Output of a DFT surrogate for real and hypothetical materials (not first-principles results):

- amorphous Sc-doped Al2O3 (12 cation % Sc): an ML model of a learned potential density 3.1 g/cm^3